Estimates, from a fitted model

Ga$_{0.97}$Bi$_{0.03}$ has an ML-estimated Poisson's ratio of approximately 0.27. SrSnAs2O7 has an ML-estimated atomic volume of approximately 14.82 Å³. BiIOSe has an ML-estimated polycrystalline bulk modulus of approximately 27 GPa. LiNNi has an ML-estimated Debye temperature of approximately 480 K.